Calculated results with some random noise added

Formula & Symmetry & System & Method & Remark & Result \\
\hline
4H-SiC & P63mc & one O atom in an interstitial position directly beside interstitial O & approximate HSE06 & - & energy gain upon O_i(0) + O_i(0) → O_i–O_i(0) 1.06 eV \\
α-quartz SiO2 & - & P_Si-S_O pair & approximate HSE06 & - & binding energy (positive if they attract) (Fermi level at mid-gap) 0.06 eV \\
alpha-Al2O3 & - & Si on the Al sublattice immediately neighbouring Cl at a site normally held by O & approximate HSE06 & - & binding energy (positive if they attract) (Cl_O(+1) + Si_Al(-1) → Cl_O–Si_Al(0)) 1.73 eV \\
wurtzite GaN & - & complex of substitutional oxygen on the nitrogen sublattice and a S_N substitution & approximate HSE06 & - & +2/0 level, VBM-referenced 3.48 eV \\
β-Ga2O3 & - & F_O-S_O complex & approximate HSE06 & - & ε(+3/+1) − E_V 1.45 eV \\
HfZrO4 & Pc & one Mg atom in place of a host Hf atom directly beside Y substituting for Hf, an ordered alloy & approximate HSE06 & Mg_Hf–Y_Hf can rearrange into a lower defect; the host may rearrange around Mg_Hf(0) & complex binding energy, Mg_Hf(0) + Y_Hf(-1) → Mg_Hf–Y_Hf(-1) 0.48 eV \\
monoclinic HfO2 & - & S on O's site next to interstitial O & approximate HSE06 & S_O–O_i(0) has rearranged away from the named sites & complex binding energy for total charge 0 2.04 eV \\
cubic BN & - & C_N-Mg_B pair & approximate HSE06 & - & binding energy (positive if they attract) (C_N(0) + Mg_B(-1) → C_N–Mg_B(-1)) 0.69 eV \\
silicon & - & Si-site Sb with an adjacent Si vacancy carrying total charge -1 & approximate r2SCAN & - & migration barrier (in all three dimensions) 1.03 eV \\
bixbyite In2O3 & - & Zr atom occupying an In site paired with an extra, interstitial O atom & approximate HSE06 & - & ε(+1/-1) above the valence band maximum 2.16 eV \\
monoclinic ZrO2 & - & N on O's site next to a vacancy of O & approximate HSE06 & at or just beyond a band edge in HSE06 & CBM-referenced depth of ε(-1/-2) 0.11 eV \\
InGaZnO4 & P2/m & nearest-neighbor pair of a vacant gallium site and substitutional hafnium on the indium sublattice, an ordered alloy & approximate HSE06 & the host may rearrange around Hf_In–v_Ga(+1); Hf_In–v_Ga can rearrange into a lower defect; the host may rearrange around v_Ga(0); v_Ga can rearrange into a lower defect & binding energy (attraction positive) for Hf_In(+1) + v_Ga(0) → Hf_In–v_Ga(+1) 0.05 eV \\
rock-salt MgO & - & magnesium vacancy beside substitutional titanium on the magnesium sublattice & approximate HSE06 & - & equilibrium binding energy at the conduction band's bottom -0.25 eV \\
2H-AlN & - & C on N's site next to a vacancy of Al & approximate HSE06 & C_N–v_Al can rearrange into a lower defect & transition level below conduction band (-2/-3) 2.66 eV \\
fluorite CaF2 & - & 1NN complex of substitutional O on the F site with the F vacancy & approximate HSE06 & - & +1/0 level, VBM-referenced 3.31 eV \\